Approximate values: calculated results with some random noise added.

[approximate PBE0] The transition level ε(3-/0) measured from the VBM for the V(Zr)–H(i) pair in monoclinic zirconium(IV) oxide (P21/c) (remark: the host may rearrange around v_Zr–H_i(0)) is 1.92 eV.
We report the approximate r2SCAN+rVV10 with HSE06 band edges hole barrier from InGaP2 into HgCdTe2 for P-4m2 InGaP2(112) [zincblende (110)] on P-4m2 HgCdTe2(100) [zincblende (110)] as -0.75 eV.
Note that the approximate r2SCAN+rVV10 with HSE06 band edges electron barrier from Ga2Te5 into CdS for a P63mc CdS(10-10)/I4/m Ga2Te5(100) junction is about 0.19 eV.
The approximate r²SCAN number for the E_seg (relative to bulk Si0.75Ge0.25) of Bi_Ge or Bi_Si at the interface between Si and the Si0.75Ge0.25(001) substrate (1.66×10¹⁴ per cm²) (remark: the alloy is an ordered stand-in) is about 0.03 eV.
This section concerns a P-31m CdAs2O6(10-12)/I-42d SiO2(001) junction, whose electron barrier from SiO2 into CdAs2O6 in approximate r2SCAN+rVV10 with HSE06 band edges is about -3.45 eV.
The predicted electron barrier from NiF2 into SrMg2Sb2 for a P-3m1 SrMg2Sb2(0001)/P42/mnm NiF2(101) junction, using approximate r2SCAN+rVV10 with HSE06 band edges, is -0.93 eV.
In approximate HSE06 + SOC, the electron barrier from AlAs0.5Sb0.5 into GaAs0.6875Sb0.3125 associated with an AlSb0.5As0.5/GaSb0.3125As0.6875 heterostructure, coherently strained to (001)-oriented InP is -0.24 eV.
For 1L-Bi2Te3/1L-GeH, approximate r2SCAN+rVV10 with HSE06 band edges gives the electron barrier from GeH into Bi2Te3 as -1.38 eV.
Our approximate r2SCAN+rVV10 with HSE06 band edges estimate of the hole barrier from Si3Ge into MoS2 for a P-4m2 Si3Ge(112) [diamond structure (110)]/R3m MoS2(0001) junction is 0.11 eV.
Applied to the C(O)–Sc(Zr) pair in monoclinic zirconium(IV) oxide, approximate PBE0 gives the transition level ε(3-/1+) measured from the VBM as 3.25 eV.
Within approximate HSE, the electron barrier from Si0.25Ge0.75 into Ge for the interface of Ge on Si0.25Ge0.75(001) (remark: the alloy is an ordered stand-in) comes to -0.01 eV.
Note that the approximate HSE metastable transition level ε(5+/6+) measured down from the CBM for the S(O)–O(i) pair in m-hafnium(IV) oxide (remark: S_O–O_i(+6) has rearranged away from the named sites; S_O–O_i(+6) may not be converged) is about 3.9 eV.
Checked the approximate r²SCAN transition level ε(0/1+) measured from the VBM for the Ge(Al)–V(O) pair in α-aluminum(III) oxide (R-3c) (remark: Ge_Al–v_O can rearrange into a lower defect) and got about 4.7 eV.
The approximate r²SCAN migration energy (Em) parallel to [0 0 1] for W migration by the vacancy mechanism in HfO2 (P21/c, monoclinic, on Hf's site, paired with a vacancy of Hf, charge -2) (remark: The r2SCAN search in the smaller supercell gave a path whose top lies 0.2 eV above this path's highest saddle in that same cell) is 3.56 eV.
For the Li(Be)–V(O) pair in wurtzite beryllium monoxide (P63mc), we find the approximate r²SCAN binding energy Eb for Li(Be)^1- + V(O)^2+ → (Li(Be)-V(O))^1+ (> 0 is attractive) to be about 1.8 eV.
The approximate r2SCAN (VASP, relaxed) result for the E_seg relative to the bulk of sample 1 of the contact of amorphous Ti0.50Si0.50 on silicon with Si replaced by In at plane 3, site 2 (4 Si neighbours) is about -0.32 eV.
The approximate HSE value of the barrier to migration along the (0 0 1) plane for P(i) diffusion in BN (boron nitride) (P63/mmc, hexagonal, 1+ charge state, unpaired electrons: 2) is 0.29 eV.
